Neither calculated nor measured, every value below is a machine-learned model's estimate of what the named method would find. Some random noise has been added.

In the case of silicon containing a single vacancy and W occupying one Si site as nearest neighbours, the neutral-state binding energy from ML-estimated HSE06 is about 2.65 eV.
With ML-estimated HSE06, the defect-defect binding energy for an interstitial Pd atom and one Cl atom in place of a host S atom side by side in bulk 2H-WS2 (remark: all defects neutral) is about 0.31 eV.
[ML-estimated r2SCAN] The relaxed adhesion energy (work per area to split the interface, minimized over which surface keeps the impurity) for the In(101)/rock salt-type HfC(110) junction incorporating C impurities at 6.1e14 cm⁻² (remark: not checked against measurements) is 0.76 J/m².
If you need the film-substrate work of separation (including relaxation, with the impurity remaining on the surface where it is more stable) for Sn(100) bonded to B-ended aluminium diboride-type ScB2(0001) with F at 13.5 atoms per nm² in between (remark: not checked against measurements), ML-estimated r2SCAN gives 0.5 J/m².
For the neutral-state binding energy of the 1NN complex of a single P atom replacing C with interstitial Hf in C, ML-estimated HSE06 yields about 2.4 eV.
For a layer of RuAl(110) on a substrate of WC-ended W2C(110) (ζ-Fe2N structure) with 1.1e15 atoms/cm² of F sandwiched between them (remark: this method has passed no lab check, and failed one on pairs that react), the interfacial work of separation expected from ML-estimated r2SCAN+rVV10 is 0.9 J/m².
[ML-estimated r2SCAN] The segregation energy (final minus initial energy as the dopant leaves the semiconductor interior for the best interface site) for Ta at an interstitial site at the interface of VGe2 (CrSi2 type) on Si(111) (remark: an idealized interface) is -2.7 eV.
Question: For an interstitial Cr atom placed at the ZrW2-on-Si(001) interface (remark: an idealized interface), what is the segregation energy per atom (most stable interface position minus a position inside the semiconductor) in ML-estimated r2SCAN? Answer: -2.1 eV.
Entry for the In(101)/Ni2Si(210) (Co2Si structure) interface with F at an areal density of 2.4 nm^-2 (remark: this method has passed no lab check, and failed one on pairs that react): ML-estimated r2SCAN+rVV10 relaxed separation energy per unit area = about 1.72 J/m².
The film-substrate work of separation (including relaxation, with the impurity remaining on the surface where it is more stable) that ML-estimated r2SCAN+rVV10 assigns to C49-type TiSi2(111) covered first with Mg at a dose of 3.6e14 cm^-2 and then with Cu3Au(111) (remark: this method has passed no lab check, and failed one on pairs that react) is 1.9 J/m2.
For the nearest-neighbour pair of Cd substituting for Ge and Mo on a host lattice site in Ge (Fd-3m), we find the ML-estimated HSE06 neutral complex binding energy to be about -0.1 eV.
The ML-estimated r2SCAN result for the relaxed work of separation (impurity left on the energetically preferred surface) of lithium niobate-type LiTaO3(11-20) covered first with 7.4 atoms/nm² of S and then with Ni(001) (remark: not checked against measurements) is 0.2 J/m².
The ML-estimated r2SCAN number for the minimum segregation energy (interface minus semiconductor interior, at the most favourable site) of interstitial S at the VIr3/SiGe(110) interface (remark: an idealized interface) is -2.01 eV.
For the V_N defect and Ta on the Si sublattice on neighbouring sites in Si3N4, ML-estimated HSE06 gives the neutral-pair binding energy (positive when the pair is more stable than its separate neutral parts) as 1.9 eV.
